A fitted model's guesses

fcc Pd(110) grown on monoclinic Sb₂AsS₂(201̄); ML-r²SCAN+rVV10 (remark: this method failed a lab check); work of separation W_sep 2.28 J m-2
loellingite FeAs₂(010) grown on orthorhombic ZrGeTe₄(010); ML-r²SCAN+rVV10 (remark: this method failed a lab check); work of separation W_sep 0.38 J m-2
Fm-3m Mg2Si(110) on I4/mmm Ba2PbO4(001); ML-r²SCAN+rVV10 (remark: this method failed a lab check); work of separation W_sep 1.70 J m-2
cubic NaBr(110) grown on rock-salt CdO(100); ML-r²SCAN+rVV10 (remark: this method failed a lab check); work of separation W_sep 0.46 J m-2